Estimated by a model fitted to DFT

Crystal  Space group  Case  Method  Result
HfZrO4  Pc  C on Hf's site next to P on O's site, an ordered alloy  surrogate DFT-HSE06  E_b for C(Hf)⁴⁻ + P(O)⁻ ⇌ (C(Hf)–P(O))⁵⁻ (energy released on pairing) 0.99 eV
c-boron arsenide  -  carbon–calcium defect pair (C(As)–Ca(B))  ML-DFT-HSE06  E_b for C(As)⁻ + Ca(B)⁺ + h⁺ ⇌ (C(As)–Ca(B))⁺ (energy released on pairing) 1.62 eV
polar orthorhombic hafnium oxide  Pca2₁  lutetium–sodium defect pair (Lu(Hf)–Naᵢ)  surrogate DFT-HSE06  E_b for Lu(Hf)⁻ + Naᵢ⁺ ⇌ (Lu(Hf)–Naᵢ)⁰ (energy released on pairing) 0.27 eV
theta-alumina  -  lithium–fluorine defect pair (Li(Al)–Fᵢ)  estimated DFT-HSE06  E_b for Li(Al)⁻ + Fᵢ⁻ ⇌ (Li(Al)–Fᵢ)²⁻ (energy released on pairing) 0.73 eV
monoclinic ZrO2  P21/c  Sc on Zr's site next to interstitial Cl  ML-DFT-HSE06  E_b for Sc(Zr)⁻ + Clᵢ⁻ ⇌ (Sc(Zr)–Clᵢ)²⁻ (energy released on pairing) 0.17 eV
h-boron nitride  P6₃/mmc  indium–tungsten defect pair (In(B)–W(B))  surrogate DFT-HSE06  E_b for In(B)⁰ + W(B)⁰ ⇌ (In(B)–W(B))⁰ (energy released on pairing) 0.78 eV
zinc-blende GaP  F-43m  F on P's site next to Y on Ga's site  ML-DFT-HSE06  E_b for F(P)⁺ + Y(Ga)⁰ ⇌ (F(P)–Y(Ga))⁺ (energy released on pairing) 1.04 eV
rutile tin dioxide  -  antimony–silicon defect pair (Sb(Sn)–Si(O))  surrogate DFT-HSE06  E_b for p-type limit, E_F = E_v (energy released on pairing) -1.88 eV
beta-gallium oxide  C2/m  vacancy–oxygen defect pair (Vac(Ga)–Oᵢ)  surrogate DFT-HSE06  E_b for n-type limit, E_F = E_c (energy released on pairing) -1.01 eV
IGZO  P2/m  selenium–zinc defect pair (Se(O)–Zn(Ga)), ordered mixed crystal  ML-predicted DFT-HSE06  E_b for Se(O)⁴⁺ + Zn(Ga)⁺ ⇌ (Se(O)–Zn(Ga))⁵⁺ (energy released on pairing) 2.51 eV
ZnTe  F-43m, #216  complex formed by rhenium at the zinc position and boron at the zinc position  estimated DFT-HSE06  E_b for E_F = E_v + E_g/2 (energy released on pairing) 0.16 eV
aluminum nitride  -  sulfur–tungsten defect pair (S(N)–W(Al))  ML-predicted DFT-HSE06  E_b for S(N)⁺ + W(Al)³⁺ ⇌ (S(N)–W(Al))⁴⁺ (energy released on pairing) -1.7 eV